Estimates for ideal, clean interfaces

When an YSb(100)/PbS(111) stack is calculated with surrogate r²SCAN+rVV10 (remark: this method failed a lab check: work of separation), the work of separation is 0.55 J/m². We ran surrogate r²SCAN+rVV10 on Cmcm Zr3AlN(021) on Fm-3m Au(100) and found that its work of separation is 3.88 J/m². When a WC(10-11)/FeSe2(001) stack is calculated with surrogate r²SCAN+rVV10 (remark: this method failed a lab check: work of separation), the work of separation is 2.87 J/m². When a Sb(0001)/Ag(100) stack is calculated with surrogate r²SCAN+rVV10, the work of separation is 1.06 J/m². When a TiNb3O6(10-11)/Gd3NbO7(100) stack is calculated with surrogate r²SCAN+rVV10, the work of separation is 2.41 J/m². We ran surrogate r²SCAN+rVV10 on a ZrMo2(100)/ZrTe3(001) stack and found that its work of separation is 2.51 J/m². When a MgSiAs2(100)/Ba3Nb2O8(0001) stack is calculated with surrogate r²SCAN+rVV10, the work of separation is 1.18 J/m². When a Pd2B(010)/Ti2N(110) stack is calculated with surrogate r²SCAN+rVV10, the work of separation is 4.41 J/m². We ran surrogate r²SCAN+rVV10 on an Ir3Ge7(100)/CuMnAs(001) stack and found that its work of separation is 2.61 J/m². We ran surrogate r²SCAN+rVV10 on a ZrGe(010)/Sr3GeO(010) stack (remark: this method failed a lab check: work of separation) and found that its work of separation is 1.52 J/m². When P63/mmc Ti3SiC2(0001) on Pm-3m CoAl(111) is calculated with surrogate r²SCAN+rVV10, the work of separation is 5.04 J/m². We ran surrogate r²SCAN+rVV10 on CoAl(110) bonded to CaCO3(10−14) (calcite type) (remark: this method failed a lab check: a work of adhesion's change between two substrates) and found that its work of separation is 0.65 J/m². When a Ti4O5(001)/Hf(10-10) stack is calculated with surrogate r²SCAN+rVV10, the work of separation is 2.85 J/m². When an Au(110)/CaAgAs(10-10) stack is calculated with surrogate r²SCAN+rVV10 (remark: this method failed a lab check: work of separation), the work of separation is 2.01 J/m². We ran surrogate r²SCAN+rVV10 on a TaIr3(110)/VIr3(100) stack and found that its work of separation is 6.08 J/m². We ran surrogate r²SCAN+rVV10 on a Sn(100)/AgInO2(01-12) stack (remark: this method failed a lab check: work of separation) and found that its work of separation is 0.96 J/m². We ran surrogate r²SCAN+rVV10 on a KNbO3(100)/NaHoS2(10-14) stack and found that its work of separation is 0.48 J/m². When Fm-3m Co2MnGa(111) on Pm-3n Mo3Ga(100) is calculated with surrogate r²SCAN+rVV10, the work of separation is 5.07 J/m². We ran surrogate r²SCAN+rVV10 on a HfMo2(110)/RbDyO2(10-14) stack (remark: this method failed a lab check: work of separation) and found that its work of separation is 1.87 J/m². When a KPrS2(0001)/CuInSe2(110) stack is calculated with surrogate r²SCAN+rVV10, the work of separation is 0.37 J/m². We ran surrogate r²SCAN+rVV10 on a Ti2C(111)/PtSi(100) stack and found that its work of separation is 4.56 J/m². When a TiAl(001)/SrGeTeO6(11-20) stack is calculated with surrogate r²SCAN+rVV10 (remark: this method failed a lab check: work of separation), the work of separation is 5.16 J/m². We ran surrogate r²SCAN+rVV10 on a NdPt2(111)/NbPd3(001) stack and found that its work of separation is 3.72 J/m². When a V2AlC(0001)/Nb5N6(0001) stack is calculated with surrogate r²SCAN+rVV10, the work of separation is 2.24 J/m². We ran surrogate r²SCAN+rVV10 on an AlTi4N3(0001)/CaAg(111) stack and found that its work of separation is 2.36 J/m². We ran surrogate r²SCAN+rVV10 on Ag(111) bonded to HfSi2(101) (C49 type) (remark: this method has passed no lab check, and failed one on pairs that react) and found that its work of separation is 2.05 J/m². When a tetragonal YSi2(101)/Xe(111) stack is calculated with surrogate r²SCAN+rVV10 (remark: this method failed a lab check: work of separation), the work of separation is 0.22 J/m². We ran surrogate r²SCAN+rVV10 on a Mo2B(001)/Bi(0001) stack and found that its work of separation is 1.99 J/m². We ran surrogate r²SCAN+rVV10 on a Pm(0001)/Ge2Sb2Te5(0001) stack (remark: this method failed a lab check: work of separation) and found that its work of separation is 1.9 J/m². When a Ru7B3(0001)/Ti5Si3(0001) stack is calculated with surrogate r²SCAN+rVV10, the work of separation is 5.44 J/m². When a TaP(001)/Pd7Se4(110) stack is calculated with surrogate r²SCAN+rVV10, the work of separation is 4.13 J/m². We ran surrogate r²SCAN+rVV10 on Pnma PtSi(011) on I4/mmm Gd2BiO2(101) and found that its work of separation is 1.53 J/m².